| Formula | Symmetry | Method | Compression modulus [GPa] |
|---|---|---|---|
| LiPrSb | Pnma | ML-r²SCAN | 51 |